Predictions of a model fitted to DFT (not first-principles results)

ML-r2SCAN meta-GGA gives a film of ZrIr₂ on 4H-SiC(0001̄) an interfacial energy γ of 1.2 J/m^2.
ML-r2SCAN+rVV10 with HSE06 band edges gives the tetragonal ZnSnSb₂(110)/tetragonal SrS₂(112) heterojunction a VBO (ZnSnSb₂ relative to SrS₂) of 1.0 eV.
ML-r2SCAN+rVV10 with HSE06 band edges gives the orthorhombic Cd₂GeAs₄(001)/cubic FeS₂(100) heterojunction a VBO (Cd₂GeAs₄ relative to FeS₂) of 1.3 eV.
ML-r2SCAN meta-GGA predicts that the neutral Cl vacancy (V_Cl) in monoclinic MoEuO₄Cl [P2₁/c] (Cl-rich) has a formation enthalpy of 1.4 eV.
ML-r2SCAN meta-GGA predicts that the hexagonal Be₂Zn(101̄0) surface [P6₃/mmc] has a γ_surf of 1.6 J/m^2.
ML-DFT (PBEsol) gives Hf2Ni8ZnAs [Pmmm] a G of 81 GPa.
ML-r2SCAN meta-GGA predicts that cubic Sn₇Co₁₆Ti₆ [Fm3̄m] has a compression modulus of 152 GPa.
ML-r2SCAN meta-GGA gives orthorhombic PbGa₄N₃O₃ [Cmmm] an electrical resistivity at 300 K of 35 μΩ cm.
ML-r2SCAN with HSE06 band edges predicts that TaB2 on ZnO(0001) (remark: this method failed a lab check) has an n-type barrier height of -0.5 eV.
ML-r2SCAN+rVV10 gives the Pb(110)/InSe monolayer contact an unrelaxed separation energy per unit area of 0.4 J/m^2.
ML-r2SCAN meta-GGA predicts that monoclinic VTeN [P2₁/c] (at 300 K) has a kL (no isotope scattering) of 8 W m⁻¹ K⁻¹.
ML-r2SCAN with HSE06 band edges gives a film of Y₅Si₃ on GaP(100) (remark: this method failed a lab check) an n-type barrier height of 0.9 eV.
ML-HSE06 hybrid DFT predicts that Cl incorporated on the S sublattice (Cl_S) in trigonal Al₂Cd₂S₅ [P3̄m1] (remark: further charges may be stable) has a trap level Et − Ev (0/+1) of 2.1 eV.
ML-r2SCAN meta-GGA predicts that the trigonal RhAu₂Mn₃(0001) surface [P3̄m1] has a γ_surf of 1.3 J/m^2.
ML-r2SCAN+rVV10 gives a dilute Co solute in Ge [P63/mmc] an E_sol relative to the pure solute element of 1.4 eV.
ML-r2SCAN+rVV10 gives triclinic C₁₂H₁₂SbBr₃N₂ [P1̄] an estimated energy band gap of 2.3 eV.